Surrogate-model predictions

At the estimated r²SCAN+rVV10 level, a 4H SiC(0001)A/GaS(0001) (P6_3/mmc) stack shows a work per unit area to separate the interface into two free surfaces of 1.11 J m⁻².